Approximate values from a learned model (not simulated directly).

Calculations on the (0 4 1) surface plane of CaRhB4 in Pbam, no. 55 with ML-r²SCAN yield a work function of 3.92 eV.